Surrogate-model predictions

Task: estimate the estimated HSE06 result for Ta occupying one Si site directly beside Sn substituting for Si in diamond cubic Si.
Answer: binding energy for E_F pinned at the valence band's top 0.15 eV

Q: What does surrogate HSE06 give for the Al_Hf-Zn_Zr complex in HfZrO4 (Pc) (an ordered alloy)?
A: The binding energy when E_F lies at the host's own trapped hole's level is 0.93 eV.

Task: estimate the estimated HSE06 result for the Cu_i-Mn_i pair in wurtzite GaN (remark: shallow levels aren't counted).
Answer: transition level below conduction band (0/-1) 0.08 eV

Task: estimate the ML-estimated HSE06 result for a complex of Sc at a Si site and a vacancy on the C site in 3C-SiC (remark: shallow levels aren't counted).
Answer: ε(0/-1) − E_V 2.05 eV

Q: What does surrogate HSE06 give for substitutional Mg on the Ga site and a single H interstitial side by side in InGaZnO4 (P2/m) (an ordered alloy)?
A: The neutral-state association energy is 3.2 eV.

Q: What does surrogate HSE06 give for Ge on interstitial sites carrying total charge +4 in BAs (zinc-blende)?
A: The migration enthalpy is 2.72 eV.

Q: What does ML-HSE06 give for the nearest-neighbour configuration of one Si atom in place of a host O atom and a single Cr interstitial in bixbyite In2O3?
A: The binding energy (positive if they attract) (Si_O(+4) + Cr_i(+2) → Si_O–Cr_i(+6)) is -1.58 eV.

Q: What does ML-HSE06 give for S_C + V_C complex [+1] in C (diamond-cubic)?
A: The migration barrier is 7.48 eV.

Task: estimate the estimated HSE06 result for the first-neighbour pair formed by the C_O substitutional defect and Cd at a site normally held by Hf in m-HfO2.
Answer: energy lowering upon pairing, C_O(+2) + Cd_Hf(-2) → C_O–Cd_Hf(0) 2.02 eV

Task: estimate the ML-predicted HSE06 result for the nearest-neighbour configuration of Zn substituting for Al and interstitial C in α-Al2O3 (R-3c) (remark: shallow levels aren't counted).
Answer: location of ε(0/-1) above the valence band edge 4.44 eV

Q: What does surrogate HSE06 give for the In-on-Zr substitution adjacent to one Te atom in place of a host O atom in monoclinic ZrO2?
A: The binding energy, neutral complex from neutral partners is 2.04 eV.

Q: What does ML-estimated HSE06 give for the In_Ge-Ni_i complex in germanium?
A: The reaction energy gain for In_Ge(-1) + Ni_i(0) + h⁺ → In_Ge–Ni_i(0) is 0.39 eV.

Task: estimate the ML-predicted r2SCAN result for Zr migration by the vacancy mechanism in GaSb (F-43m) (zinc-blende, on Ga's site, paired with a vacancy of Ga, charge -4).
Answer: migration enthalpy 2.02 eV

Q: What does ML-HSE06 give for the Sc_Sn-Si_Sn complex in α-SnO (remark: shallow levels aren't counted)?
A: The transition level above valence band (+1/-1) is 0.31 eV.

Q: What does ML-predicted HSE06 give for the C_O-Sc_Ga pair in β-Ga2O3 (C2/m) (remark: shallow levels aren't counted)?
A: The energy of the +2/+1 transition above the valence band top is 2.5 eV.

Task: estimate the surrogate HSE06 result for the C_O-Ca_La pair in rhombohedral LaAlO3 (remark: shallow levels aren't counted).
Answer: ε(+1/-1) − E_V 2.93 eV

Q: What does surrogate HSE06 give for a complex of one Fe atom in an interstitial position and Mg occupying one Al site at nearest-neighbour separation in wurtzite AlN?
A: The energy gain upon Mg_Al(-1) + Fe_i(+1) → Mg_Al–Fe_i(0) is 0.89 eV.

Q: What does ML-estimated HSE06 give for a magnesium atom occupying a molybdenum site next to a K_i interstitial in 2H-MoS2 (P63/mmc) (remark: shallow levels aren't counted)?
A: The energy of the 0/-1 transition above the valence band top is 0.19 eV.

Task: estimate the ML-predicted HSE06 result for Cl substituting P and migrating via a P vacancy [+3] in zinc-blende InP.
Answer: energy barrier for diffusion (excluding formation) 2.29 eV

Q: What does surrogate r2SCAN give for the Al interstitial with charge 0 in zinc-blende ZnSe?
A: The migration enthalpy is 1.01 eV.

Q: What does ML-HSE06 give for a nearest-neighbor pair of a Te_O substitution and Ga replacing a Sc atom in bixbyite Sc2O3?
A: The pair binding energy (Ga_Sc(0) + Te_O(+2) → Ga_Sc–Te_O(+2)) is 1.28 eV.

Task: estimate the ML-predicted HSE06 result for a complex of substitutional La on the Si sublattice and a N vacancy in beta-Si3N4 (P63/m).
Answer: binding energy of the complex formed via La_Si(-1) + v_N(+1) → La_Si–v_N(0) 3.35 eV

Q: What does estimated HSE06 give for Mg occupying one Si site next to the V_Si defect in hafnon (HfSiO4) (remark: shallow levels aren't counted)?
A: The transition level above valence band (0/-2) is 2.07 eV.

Task: estimate the ML-predicted HSE06 result for scandium on the germanium site paired with a hydrogen interstitial in quartz-type GeO2.
Answer: binding energy (positive if they attract) (Sc_Ge(-1) + H_i(+1) → Sc_Ge–H_i(0)) 1.41 eV

Q: What does ML-predicted r2SCAN give for interstitially diffusing Fe in the +2 charge state in SiGe, ordered as zinc blende (the real alloy is random)?
A: The diffusion barrier is 0.65 eV.

Q: What does surrogate HSE06 hybrid DFT give for an interstitial vanadium atom next to a P-on-N substitution in orthorhombic Si2N2O (Cmc21, #36)?
A: The binding energy (P_N• + vanadium_i•• -> (P_N-vanadium_i)•••, energy cost of separating the pair) is 0.39 eV.

Q: What does ML-predicted HSE06 give for S on O's site next to interstitial Cu in hexagonal La2O3 (P-3m1)?
A: The binding energy (positive if they attract) (between neutral defects) is 0.61 eV.

Q: What does estimated HSE06 give for Mg substituting for Zn beside C at an O site in zincite (ZnO)?
A: The binding energy when E_F lies at the valence band's top is 0.02 eV.

Task: estimate the estimated HSE06 result for substitutional Mo on the Ti site adjacent to the Hf_Ti substitutional defect in anatase TiO2.
Answer: complex binding energy, Hf_Ti(0) + Mo_Ti(0) → Hf_Ti–Mo_Ti(0) -0.02 eV

Task: estimate the surrogate HSE06 result for Ga occupying one Mg site and Ag at a site normally held by Mg on neighbouring sites in rock-salt MgO.
Answer: complex binding energy, Ag_Mg(0) + Ga_Mg(+1) → Ag_Mg–Ga_Mg(+1) 0.1 eV

Task: estimate the ML-HSE06 result for O in place of one N atom next to Sc in place of one B atom in bulk hexagonal BN.
Answer: pair binding energy at total charge 0 2.94 eV

Task: estimate the surrogate HSE06 result for Mo on Be's site next to interstitial K in wurtzite BeO (remark: shallow levels aren't counted).
Answer: ε(+2/+1) referenced to the valence band edge 4.66 eV